Machine-learning estimates, not calculations

Formula, Space group, System, Functional, Remark, Result
alpha-quartz SiO₂, P3₂21, tin–gallium complex (SnSi–GaSi), ML-predicted HSE, shallow levels aren't counted, transition level above valence band (0/-1) 1.58 eV
wurtzite AlN, P6₃mc, nitrogen–indium complex (Nᵢ–In_Al), surrogate HSE, shallow levels aren't counted, transition level above valence band (+1/0) 2.15 eV
wurtzite BeO, -, zirconium–cadmium complex (ZrBe–CdBe), estimated HSE, shallow levels aren't counted, transition level above valence band (+1/0) 6.03 eV
β-Si3N4, P63/m, Al on Si's site next to Y on Si's site, estimated HSE, shallow levels aren't counted, transition level above valence band (0/-1) 0.86 eV
monoclinic HfO2, P21/c, La on Hf's site next to interstitial Co, ML-predicted HSE, shallow levels aren't counted, transition level above valence band (+2/+1) 1.6 eV
anatase (TiO₂), -, zinc–chlorine complex (ZnTi–ClO), estimated HSE, shallow levels aren't counted, transition level above valence band (+3/+1) 1.02 eV
4H-SiC, -, vacancy–selenium complex (VC–SeSi), ML-predicted HSE, shallow levels aren't counted, transition level above valence band (0/-1) 2.68 eV
InGaZnO4, P2/m, "I on O's site next to W on In's site, an ordered alloy", ML-HSE, shallow levels aren't counted, transition level above valence band (+3/+2) 2.15 eV
diamond-cubic Ge, Fd-3m, Si on Ge's site next to interstitial C, ML-HSE, shallow levels aren't counted, transition level above valence band (+1/0) 0.04 eV
beta-Ga₂O₃, C2/m, oxygen–lithium complex (Oᵢ–Li_Ga), surrogate HSE, shallow levels aren't counted, transition level above valence band (+1/0) 1.24 eV
ZrSiO4, I41/amd, Cd on Zr's site next to Mg on Zr's site, ML-predicted HSE, shallow levels aren't counted, transition level above valence band (-1/-2) 1.29 eV
zinc blende SiGe, F4̄3m, "fluorine–tin complex (Fᵢ–Sn_Si), ordered arrangement of the alloy atoms", surrogate HSE, shallow levels aren't counted, transition level above valence band (+1/-1) 0.34 eV